Estimates for ideal, clean interfaces

Task: estimate the estimated r2SCAN+rVV10 result for praseodymium hexaboride (111)/rubidium hydride (100) (remark: this method failed a lab check: work of separation).
Answer: work of separation 0.52 J/m²

Task: estimate the estimated r2SCAN+rVV10 result for VTc (110)/hexagonal cobalt (10-11).
Answer: work of separation 4.91 J/m²

Q: What does estimated r2SCAN+rVV10 give for indium nitride (0001)B/trigonal lanthanum oxide (0001)?
A: The work of separation is 2.11 J/m².

Q: What does estimated r2SCAN+rVV10 give for tetragonal molybdenum dioxide (100)/RbNdS2 (0001) (remark: this method failed a lab check: work of separation)?
A: The work of separation is 0.38 J/m².

Q: What does estimated r2SCAN+rVV10 give for the silver (001)/lanthanum oxyorthosilicate (−101) interface (remark: this method failed a lab check: a work of adhesion's change between two substrates)?
A: The work of separation is 0.71 J/m².

Task: estimate the estimated r2SCAN+rVV10 result for Fd-3m YNi2(100) on Fm-3m AcH2(111).
Answer: work of separation 1.98 J/m²

Task: estimate the estimated r2SCAN+rVV10 result for MgAg (111)/rubidium telluride (111) (remark: this method failed a lab check: work of separation).
Answer: work of separation 0.48 J/m²

Q: What does estimated r2SCAN+rVV10 give for ScNi2 (100)/ruthenium diantimonide (101) (remark: this method failed a lab check: work of separation)?
A: The work of separation is 3.2 J/m².

Task: estimate the estimated r2SCAN+rVV10 result for V2GaC (10-10)/dihafnium silicide (101).
Answer: work of separation 2.41 J/m²

Q: What does estimated r2SCAN+rVV10 give for Ta2AlC (0001)/SmRh (111)?
A: The work of separation is 4.11 J/m².

Task: estimate the estimated r2SCAN+rVV10 result for Nb3B2 (111)/rhombohedral indium monoselenide (0001) (remark: this method failed a lab check: work of separation).
Answer: work of separation 1.91 J/m²

Task: estimate the estimated r2SCAN+rVV10 result for cobalt aluminide (110)/ditantalum boride (001).
Answer: work of separation 4.47 J/m²

Q: What does estimated r2SCAN+rVV10 give for P42/mnm CrO2(110) on Pm-3m BaZrO3(100) (remark: this method failed a lab check: work of separation)?
A: The work of separation is 1.12 J/m².

Q: What does estimated r2SCAN+rVV10 give for the silver (001)/BaO-terminated barium stannate (001) interface (remark: this method failed a lab check: a work of adhesion's change between two substrates)?
A: The work of separation is 0.63 J/m².

Task: estimate the estimated r2SCAN+rVV10 result for platinum silicide (100)/calcium selenide (100) (remark: this method failed a lab check: work of separation).
Answer: work of separation 0.9 J/m²

Task: estimate the estimated r2SCAN+rVV10 result for Pnma Ru2Si(010) on Pm-3m CsHgF3(110) (remark: this method failed a lab check: work of separation).
Answer: work of separation 1.62 J/m²

Q: What does estimated r2SCAN+rVV10 give for thorium monotelluride (110)/Mo5Ge3 (101)?
A: The work of separation is 2.56 J/m².

Task: estimate the estimated r2SCAN+rVV10 result for diplatinum silicide (100)/hafnium carbide (100).
Answer: work of separation 2.61 J/m²

Task: estimate the estimated r2SCAN+rVV10 result for copper gallium sulfide (110)/magnesium silicide (110).
Answer: work of separation 1.04 J/m²

Task: estimate the estimated r2SCAN+rVV10 result for Fm-3m ScS(100) on P4/nmm ZrS(001).
Answer: work of separation 0.99 J/m²

Q: What does estimated r2SCAN+rVV10 give for Nb3B4 (001)/HgCdTe2 (001) [zincblende (100)] (remark: this method failed a lab check: work of separation)?
A: The work of separation is 2.2 J/m².

Task: estimate the estimated r2SCAN+rVV10 result for F-43m GaAs(110) on I4/mmm Bi2O2Se(112).
Answer: work of separation 0.61 J/m²

Q: What does estimated r2SCAN+rVV10 give for nickel subsulfide (10-11)/ditungsten boride (001)?
A: The work of separation is 3.9 J/m².

Q: What does estimated r2SCAN+rVV10 give for hafnium digermanide (010)/zirconium trialuminide (101)?
A: The work of separation is 2.68 J/m².